Estimates, from a fitted model

For each compound: ML-estimated Debye characteristic temperature [K]; ML-estimated enthalpy of formation [eV/atom]; ML-estimated bulk modulus B [GPa]
ZnGeSb2 (I-42d, no. 122) | 260, -0.08, 57
SrHfS2 | 320, -1.94, 90
BaAg2SnTe2Se2 | 150, -0.73, 30
Fe2.628Co0.292Ge1.02Te2 | 220, -0.17, 48
CeMoAs3 (P6_3/mmc, no. 194) | 290, -0.81, 100
K3Zn2SbO6 (C2/m) | 390, -1.84, 80
LaMoCuO (P4/nmm, no. 129) | 260, -1.27, 100
Re0.92Nb0.08 (P6_3/mmc, no. 194) | 360, -0.02, 350
LaCoP0.05As0.95O (P4/nmm, no. 129) | 340, -1.97, 100
La2Cu7 | 230, -0.15, 79
BaPt2Ga2 | 190, -0.80, 80
CaIrPb | 190, -0.42, 90
Mn1.1Ga1.9P | 360, -0.35, 80
DyRhP4Si2 (P4/mmm) | 390, -0.75, 110
YGaGe | 330, -0.71, 78
NaAg2Sb (P6_3/mmc, no. 194) | 160, -0.20, 42
Sr3HgAs5 (P63/mcm) | 220, -0.84, 47
ScIrSe | 280, -1.13, 150
Nb4Ni3Te16 | 180, -0.39, 43
Ge0.07Sn0.93Te (Fm-3m) | 200, -0.29, 38
CeNd2Ge2C | 260, -0.77, 77
Ag3SnI5 | 110, -0.36, 17
HfGe5 (C2/m, no. 12) | 340, -0.26, 100
BiTe0.7RuS0.3 | 280, -0.23, 100
Eu3BiAs | 180, -1.26, 40
K6Mg2Cr4CdTe12 | 170, -0.81, 25
Ca3Ge4Ni4 | 340, -0.56, 80
YIn6V6 | 350, -0.17, 110
NbAsS | 390, -0.85, 140
Ba6MgSnPtO7 | 270, -2.55, 71
MnAlAgTeS2 | 220, -0.77, 54
LaCr2Ge2Pb | 250, -0.39, 80